{"compound": "cubic boron arsenide (111)B covered by face-centered cubic gold(111)", "method": "ML-r²SCAN+rVV10 with HSE06 band edges", "remark": "this method failed a lab check", "n-type Schottky barrier [eV]": 1.49}